{"compound": "a-Bi25.1Ti12.4O62.5", "method": "ML-r2SCAN+rVV10", "remark": "a learned potential made the glass", "density [g/cm^3]": 7.5}
{"compound": "amorphous Si50B24Al16Ti10 oxide", "method": "ML-r2SCAN+rVV10", "remark": "a learned potential made the glass", "density [g/cm^3]": 2.3}
{"compound": "amorphous As56La32Ga6Si6 oxide", "method": "ML-r2SCAN+rVV10", "remark": "a learned potential made the glass", "density [g/cm^3]": 4.9}
{"compound": "amorphous Mo79B13W8", "method": "ML-r2SCAN meta-GGA", "remark": "a learned potential made the glass", "density [g/cm^3]": 10.3}
{"compound": "a-Si15.8Sr13Al10.7O60.6", "method": "ML-r2SCAN+rVV10", "remark": "a learned potential made the glass", "density [g/cm^3]": 3.3}
{"compound": "a-Hf13.5Zr13.2Al8O65.3", "method": "ML-r2SCAN+rVV10", "remark": "a learned potential made the glass", "density [g/cm^3]": 6.7}
{"compound": "a-Ga21.6Ta9.5Hf4.2O64.7", "method": "ML-r2SCAN+rVV10", "remark": "a learned potential made the glass", "density [g/cm^3]": 6.6}
{"compound": "amorphous silicon-tellurium-selenium (7 at.% Si, 38 at.% Te and 55 at.% Se)", "method": "ML-r2SCAN+rVV10", "remark": "a learned potential made the glass", "density [g/cm^3]": 4.8}
{"compound": "amorphous silicon-sulfur (16 at.% Si and 84 at.% S)", "method": "ML-r2SCAN+rVV10", "remark": "a learned potential made the glass", "density [g/cm^3]": 2.0}
{"compound": "amorphous arsenic-antimony-sulfur (14 at.% As, 24 at.% Sb and 62 at.% S)", "method": "ML-r2SCAN+rVV10", "remark": "a learned potential made the glass", "density [g/cm^3]": 3.6}
{"compound": "amorphous germanium-antimony-tellurium-selenium (30 at.% Ge, 21 at.% Sb, 18 at.% Te and 31 at.% Se)", "method": "ML-r2SCAN+rVV10", "remark": "a learned potential made the glass", "density [g/cm^3]": 5.3}
{"compound": "amorphous Hf59Al35Sr6 oxide", "method": "ML-r2SCAN+rVV10", "remark": "a learned potential made the glass", "density [g/cm^3]": 7.4}
{"compound": "amorphous As28Si26Pb46", "method": "ML-r2SCAN+rVV10", "remark": "a learned potential made the glass", "density [g/cm^3]": 6.8}
{"compound": "a-In17.2Ga16Lu6.8O60", "method": "ML-r2SCAN+rVV10", "remark": "a learned potential made the glass", "density [g/cm^3]": 6.7}
{"compound": "a-Al26.2Hf9.7Zr5.1Si1.3O30N27.7", "method": "ML-r2SCAN+rVV10", "remark": "a learned potential made the glass", "density [g/cm^3]": 5.4}
{"compound": "a-Si26.4Mg7.2B2.5O63.8", "method": "ML-r2SCAN+rVV10", "remark": "a learned potential made the glass", "density [g/cm^3]": 2.4}
{"compound": "amorphous As13Y16Ge6Te65", "method": "ML-r2SCAN+rVV10", "remark": "a learned potential made the glass", "density [g/cm^3]": 5.4}
{"compound": "amorphous Bi56Zr41Nb3 oxide", "method": "ML-r2SCAN+rVV10", "remark": "a learned potential made the glass", "density [g/cm^3]": 7.2}
{"compound": "a-Zr19.3Ti7.3Hf6.7O66.7", "method": "ML-r2SCAN+rVV10", "remark": "a learned potential made the glass", "density [g/cm^3]": 6.0}
{"compound": "amorphous arsenic-antimony-selenium-sulfur (29 at.% As, 6 at.% Sb, 8 at.% Se and 57 at.% S)", "method": "ML-r2SCAN+rVV10", "remark": "a learned potential made the glass", "density [g/cm^3]": 3.3}
{"compound": "a-Si22.1Ga16O49.6N12.4", "method": "ML-r2SCAN+rVV10", "remark": "a learned potential made the glass", "density [g/cm^3]": 3.4}
{"compound": "amorphous Fe71Co22Ti7", "method": "ML-r2SCAN meta-GGA", "remark": "a learned potential made the glass", "density [g/cm^3]": 7.7}
{"compound": "a-Al18.4Ti10.1Si5.8Nb1.8O63.9", "method": "ML-r2SCAN+rVV10", "remark": "a learned potential made the glass", "density [g/cm^3]": 3.3}
{"compound": "a-Hf13.3Y12.4La11.1Si6O23.4N33.7", "method": "ML-r2SCAN+rVV10", "remark": "a learned potential made the glass", "density [g/cm^3]": 6.7}
{"compound": "amorphous Mg62Al32Zr6 oxide", "method": "ML-r2SCAN+rVV10", "remark": "a learned potential made the glass", "density [g/cm^3]": 3.2}
{"compound": "iron-aluminum-boron-phosphorus amorphous alloy (72 at.% Fe, 13 at.% Al, 11 at.% B and 4 at.% P)", "method": "ML-r2SCAN meta-GGA", "remark": "a learned potential made the glass", "density [g/cm^3]": 6.7}
{"compound": "amorphous Al57Y30Si13 oxynitride with 31% N", "method": "ML-r2SCAN+rVV10", "remark": "a learned potential made the glass", "density [g/cm^3]": 3.8}
{"compound": "amorphous Sn41Sb12As47", "method": "ML-r2SCAN+rVV10", "remark": "a learned potential made the glass", "density [g/cm^3]": 5.9}
{"compound": "amorphous arsenic-tellurium-selenium (9 at.% As, 28 at.% Te and 63 at.% Se)", "method": "ML-r2SCAN+rVV10", "remark": "a learned potential made the glass", "density [g/cm^3]": 4.8}
{"compound": "a-Al37.3La8.2O27.3N27.3", "method": "ML-r2SCAN+rVV10", "remark": "a learned potential made the glass", "density [g/cm^3]": 3.9}
{"compound": "amorphous Ti38Mo28Al21Si13 oxide", "method": "ML-r2SCAN+rVV10", "remark": "a learned potential made the glass", "density [g/cm^3]": 3.9}
{"compound": "a-Al25.2Si14.2O49.7N10.9", "method": "ML-r2SCAN+rVV10", "remark": "a learned potential made the glass", "density [g/cm^3]": 2.9}